Surrogate-model predictions

## polar orthorhombic HfO2, complex of La in place of one Hf atom and a N interstitial
surrogate HSE06 results
neutral binding energy: 2.33 eV

## α-Al2O3, Fe at a site normally held by Al adjacent to the Al vacancy
ML-estimated HSE06 results
binding energy of the pair in charge state 0: 1.02 eV

## monoclinic ZrO2 (P21/c), B_Zr-H_i complex
ML-HSE06 results
binding energy evaluated at the host's own trapped hole's level: 0.59 eV

## zinc-blende GaAs, complex of Zn substituting for Ga and Mo at a site normally held by Ga at nearest-neighbour separation
surrogate HSE06 results
energy released by the reaction Mo_Ga(+1) + Zn_Ga(-1) → Mo_Ga–Zn_Ga(0): 0.34 eV

## wurtzite GaN (P63mc), I-on-N substitution and substitutional B on the Ga site side by side
estimated HSE06 results
fixed-charge binding energy (q = 0): 1.51 eV

## 4H-silicon carbide (P6_3mc, No. 186), vanadium atom occupying a silicon lattice site paired with a barium atom occupying a silicon lattice site
estimated HSE06 results
Eb for Fermi level in the middle of the gap (isolated defects minus complex): 1.03 eV

## β-Ga2O3 (C2/m), substitutional Zr on the Ga site next to a single Cu interstitial
surrogate HSE06 results
neutral complex dissociation energy: 0.92 eV

## indium(III) phosphide (InP), complex of the vanadium interstitial and yttrium incorporated on the indium sublattice
ML-estimated HSE06 results
pairing energy (neutral defects, positive means attraction): 0.21 eV

## tetragonal SrTiO3, complex of manganese substituting for titanium and a tantalum atom occupying a strontium site
surrogate HSE06 results
fixed-charge binding energy for Mn_Ti(-1) + Ta_Sr(+3) → Mn_Ti–Ta_Sr(+2): 0.32 eV

## β-Si3N4, Ga on Si's site next to Si on N's site
surrogate HSE06 results
binding energy with the Fermi level at the conduction band's bottom: -0.48 eV

## HfZrO4 (Pc), La at a site normally held by Hf with Re at a site normally held by Zr as its nearest neighbour, an ordered alloy
surrogate HSE06 results
binding energy of the complex formed via La_Hf(-1) + Re_Zr(+1) → La_Hf–Re_Zr(0): 0.33 eV

## bixbyite In2O3, Li substituting for In immediately neighbouring the In vacancy
surrogate HSE06 results
binding energy of the complex formed via Li_In(0) + v_In(0) → Li_In–v_In(0): 1.7 eV

## diamond cubic Si (Fd-3m), Y on the Si sublattice and C on the Si sublattice on neighbouring sites
ML-HSE06 results
fixed-charge binding energy (q = 0): 1.12 eV

## zinc-blende ZnSe, iron substituting for zinc paired with a rhenium atom occupying a zinc site
ML-predicted HSE06 results
binding energy of the complex formed via Fe_Zn(0) + Re_Zn(+1) → Fe_Zn–Re_Zn(+1): 0.25 eV

## wurtzite AlN, Cl on N's site next to Li on Al's site
ML-HSE06 results
association energy for Cl_N(+2) + Li_Al(0) → Cl_N–Li_Al(+2): 1.44 eV

## α-quartz SiO2, complex of sodium at a silicon site and a Sn_Si substitution
ML-estimated HSE06 results
binding energy of the neutral pair: 0.86 eV

## zinc-blende GaSb (F-43m), empty Sb lattice site and a single C atom replacing Sb on neighbouring sites
surrogate HSE06 results
complex binding energy with E_F at mid-gap: 0.45 eV

## argutite (GeO2), B on Ge's site next to interstitial F
surrogate HSE06 results
association energy for B_Ge(-1) + F_i(-1) → B_Ge–F_i(-2): -0.13 eV

## diamond, Li on C's site next to Mg on C's site
estimated HSE06 results
pair binding energy at total charge 0: 8.09 eV

## alpha-Ge, C_i interstitial beside Te on the Ge site
ML-HSE06 results
association energy for Te_Ge(+2) + C_i(-1) → Te_Ge–C_i(+1): 0.93 eV

## 2H-WSe2 (P63/mmc), Ga on Se's site next to Mg on W's site
ML-predicted HSE06 results
complex binding energy for total charge -2: 0.78 eV

## hexagonal BN, substitutional Zn on the B sublattice beside Y in place of one B atom
estimated HSE06 results
neutral complex dissociation energy: 0.97 eV

## bulk 2H-MoS2, Mn_Mo substitutional defect paired with N occupying one S site at nearest-neighbour distance
estimated HSE06 results
binding energy for Mn_Mo(0) + N_S(-1) → Mn_Mo–N_S(-1): 0.11 eV

## wurtzite ZnO (P6₃mc, hexagonal), pair made of an interstitial vanadium atom and the zinc self-interstitial
ML-predicted HSE06 results
binding energy (positive if they attract) (Fermi level at the valence band's top): -1.99 eV